Surrogate-model predictions

ML-r2SCAN+rVV10 gives hexagonal Zr(101̄0)/wurtz-stannite Cu₂ZnSiS₄(110) (remark: this method failed a lab check: work of separation) an ideal work of separation of 2.3 J/m^2. ML-r2SCAN+rVV10 gives AlN(112̄0) with a Co(0001) overlayer (remark: this method failed its lab check) an ideal work of separation of 2.2 J/m^2.